Compound; Symmetry; System; Functional; Remark; Result
orthorhombic Al3V2Ti2; Cmmm, No. 65; -; ML-DFT-r2SCAN; -; estimated bandgap 0.00 eV
amorphous Ga0.76Ge0.13Zn0.11O1.51; -; -; ML-r2SCAN+rVV10; a learned potential made the glass; elastic modulus 106 GPa
monoclinic Pt3CoW2; P2_1/m, No. 11; -; ML-DFT-r2SCAN; -; ΔH_f -0.21 eV/atom
tetragonal Sn2Cu4CdMgS8; I-42m, No. 121; temperature: 300 K; ML-r2SCAN+rVV10; -; isotope-pure lattice thermal conductivity (LTC) 5.0 W/(m K)
triclinic MgYLa2SiN5; P-1, No. 2; -; ML-r2SCAN+rVV10; -; m_e* 0.72 m_e
trigonal Ti3AgS6; P-31m, No. 162; -; ML-DFT-r2SCAN; -; incompressibility 54 GPa
orthorhombic TlSH; Cmcm, No. 63; -; ML-DFT-HSE06; -; estimated bandgap 1.53 eV
junction between PbTiO3 and LaScO3, coherently strained to (001)-oriented LaInO3; -; -; an ML model of a dielectric-dependent hybrid + SOC; this method failed a lab check; conduction-band offset (LaScO3 minus PbTiO3) 2.77 eV